Exercise 4. Use the fact that the ML-estimated lattice parameter of hexagonal La5Pb3Pd (P63/mcm) is 10.9 Å.